| crystal | symmetry | functional | estimated band-gap energy [eV] |
|---|---|---|---|
| Li3Ca2Nb3O8F8 | P-1 | ML-r2SCAN+U | 3.6 |